CeVN4 [Pbam] by ML-r²SCAN → sunlight absorbed by an opaque piece 54.5 %
GeSnSe [R3] by ML-r2SCAN+rVV10 → Young's modulus 44.3 GPa